Source of all values: a machine-learned model estimating the named method's output, not calculations or measurements. Some random noise has been added.

For the complex formed by the Fe interstitial and the Co interstitial in 2H-MoS$_{2}$ (P6$_{3}$/mmc), the ML-predicted HSE06 binding energy (positive if they attract) (between neutral defects) is about 1.11 eV.
ML-predicted HSE06 | Pdᵢ-Te_O in θ-Al₂O₃ | association energy (isolated defects minus complex) for neutral pair from neutral constituents | 0.4 eV
ML-predicted HSE06 predicts the complex binding energy (energy released on pairing) for neutral pair from neutral constituents for a pair made of Na in an interstitial position and a Li atom occupying a Ga lattice site (Na<sub>i</sub>–Li<sub>Ga</sub>) in cubic gallium(III) arsenide to be about 1.89 eV.
The entry for a Si dopant on an O site next to the H interstitial (Si_O–H_i) in rutile SnO2 (P4_2/mnm) records the ML-predicted HSE06 binding energy (positive if they attract) (between neutral defects) as 0.2 eV.
The ML-predicted HSE06 result for the binding energy Eb (positive if bound) for neutral defects of Br on Sb's site next to interstitial Mo in zinc-blende GaSb (F-43m) is 0.56 eV.
We consider a complex of cobalt on the W sublattice and nickel substituting for W at nearest-neighbour separation in monolayer WS₂ (remark: all defects neutral), for which the ML-predicted HSE06 binding energy is 1.14 eV.
The complex binding energy (neutral pair from neutral constituents, energy cost of separating the pair) for the Nᵢ-P_Ga associate in zinc-blende gallium antimonide (F-43m, no. 216), according to ML-predicted HSE06, is about 2.2 eV.
Estimated E_b for neutral defects (energy cost of separating the pair) for Te on P's site next to interstitial Ni in zinc-blende GaP (F-43m) (ML-predicted HSE06): 0.07 eV.
In the case of a Cl substitutional on O neighboring an O-site vacancy in cuprite Cu2O, the binding energy (positive if they attract) (between neutral defects) from ML-predicted HSE06 is 0.7 eV.
In the ML-predicted HSE06 description of Cl on As's site next to Si on Ga's site in CuAu-I ordered InGaAs2 (P-4m2, an ordered alloy), the association energy (positive if bound) for neutral pair from neutral constituents is 0.1 eV.
What does ML-predicted HSE06 give for the binding energy of the complex (positive means attraction) for neutral defects of La on Al's site next to interstitial Zr in theta-Al2O3 (C2/m)? about 0.0 eV.
The ML-predicted HSE06 data give the binding energy for neutral pair from neutral constituents (> 0 is attractive) for a manganese interstitial defect neighboring a nickel interstitial defect in 4H-silicon carbide (P6_3mc) as about 1.9 eV.
